In1 Mo5 Se8 [F4̄3m, cubic]
functional: ML-DFT (r2SCAN)
formation energy from the elements: -0.5 eV atom⁻¹